# ML estimates for real and hypothetical materials

ML-DFT-HSE06 gives Ta2ON2 [Ibca] a predicted E_gap of 0.00 eV.
ML-DFT-HSE06 gives Cs2H6TeO6Cl2 [P21/c] a predicted E_gap of 5.15 eV.
ML-HSE06+D3 gives ordered AgGaSe1.5S0.5 [C2] a predicted E_gap of 1.72 eV.
ML-DFT-HSE06 gives Ca6In3Cu2AgTe15 [P1] a predicted E_gap of 0.62 eV.
ML-DFT-HSE06 gives Sc3Al3As4P2 [R3m] a predicted E_gap of 0.33 eV.
ML-DFT-HSE06 predicts that IrMoSb [F-43m] has a predicted E_gap of 0.20 eV.
ML-DFT-HSE06 gives InSI [I41/a] a predicted E_gap of 2.94 eV.
ML-DFT-HSE06 predicts that PbPr2Se4 [Pnma] (remark: 4f levels left out) has a predicted E_gap of 2.40 eV.
ML-G0W0 with spin-orbit coupling predicts that InGa2Bi9Sb12O48 [C2] has a predicted E_gap of 3.96 eV.
ML-G0W0 with spin-orbit coupling gives RbSeH [I4/m] a predicted E_gap of 5.10 eV.
ML-DFT-HSE06 predicts that Sc3(PO4)2 [I-43d] has a predicted E_gap of 2.06 eV.
ML-DFT-HSE06 predicts that RbInSnBr6 [P312] has a predicted E_gap of 2.90 eV.
ML-DD-r2SCANH with spin-orbit coupling predicts that Hf26O49Se3 [P1] has a predicted E_gap of 4.00 eV.
ML-DFT-HSE06 predicts that Cs2NaTbCl6 [Fm-3m] (remark: 4f levels left out) has a predicted E_gap of 6.62 eV.
ML-DFT-HSE06 gives InAsSe4 [P-1] a predicted E_gap of 1.63 eV.
ML-DFT-HSE06 predicts that Si16H14N4O5 [P-1] has a predicted E_gap of 3.17 eV.
ML-HSE06+D3 predicts that Sn3PBr5Cl4 [P-1] has a predicted E_gap of 3.12 eV.
ML-DFT-HSE06 predicts that LiGe2N3 [Cmc21] has a predicted E_gap of 4.44 eV.
ML-DFT-HSE06 gives Ag3InHfO5 [C2/m] a predicted E_gap of 2.23 eV.
ML-DFT-HSE06 gives Th3Zr2Ge3P2SO24 [R-3] a predicted E_gap of 5.59 eV.
an ML model of an optimally tuned hybrid with spin-orbit coupling gives BSe [R-3m] a predicted E_gap of 2.90 eV.
ML-DD-r2SCANH with spin-orbit coupling predicts that BaMgSe2 [R-3m] has a predicted E_gap of 2.99 eV.
ML-DFT-HSE06 predicts that NbAs7Pt24F8 [P63/mmc] has a predicted E_gap of 0.00 eV.
ML-DFT-HSE06 predicts that CuMnSn2Te5 [Cmc21] has a predicted E_gap of 0.00 eV.